# ML estimates (not calculations)

[ML-r2SCAN] Mn3Ga4Fe5Co6Pd16 (space group Cm, No. 8): bulk modulus = 169 GPa